ML-HSEsol gives MgHgO2 (R-3m) (remark: without LO-TO splitting) a top zone-centre optical mode of 711 cm⁻¹.
ML-r2SCAN+rVV10 gives TiSb3Te8 (R-3m) (remark: without LO-TO splitting) a top zone-centre optical mode of 222 cm⁻¹.
ML-r2SCAN+D3 gives amorphous Si19Se56Te25 (remark: a learned potential made the glass) an energy of formation of -0.2 eV per atom.
ML-r2SCAN+rVV10 gives Bi8P (P-3m1) a bulk modulus B of 37 GPa.